Estimated by a model fitted to DFT

estimated r2SCAN+rVV10 predicts that Fd-3m LaRu2(110) on Cmcm Pd3Te2(010) has a work of separation of 2.84 J/m².
estimated r2SCAN+rVV10 predicts that a P6$_3$/mmc PdTe (0001)/Pm$\bar{3}$n W (100) junction has a work of separation of 3.94 J/m².
estimated r2SCAN+rVV10 predicts that an Im$\bar{3}$m Cr (100)/Pm$\bar{3}$m NbIr$_3$ (100) junction has a work of separation of 5.12 J/m².
estimated r2SCAN+rVV10 gives a P6$_3$/mmc ZrNi$_3$ (0001)/P6$_3$/mmc WS$_2$ (0001) junction (remark: this method failed a lab check: work of separation) a work of separation of 1.72 J/m².
estimated r2SCAN+rVV10 predicts that a P$\bar{6}$2m Pd$_2$Si (0001)/I4/mmm Sr$_2$TiO$_4$ (110) junction (remark: this method failed a lab check: work of separation) has a work of separation of 1.21 J/m².
estimated r2SCAN+rVV10 gives a R32 Ni$_3$Se$_2$ (10$\bar{1}$1)/P6$_3$/mmc AuSn (10$\bar{1}$0) junction a work of separation of 1.02 J/m².
estimated r2SCAN+rVV10 gives an Im$\bar{3}$m Li (100)/Fm$\bar{3}$m ScB$_{12}$ (100) junction a work of separation of 2.72 J/m².
estimated r2SCAN+rVV10 predicts that a P$\bar{3}$m1 MgCl$_2$ (0001)/F$\bar{4}$3m InAs (100) junction has a work of separation of 0.19 J/m².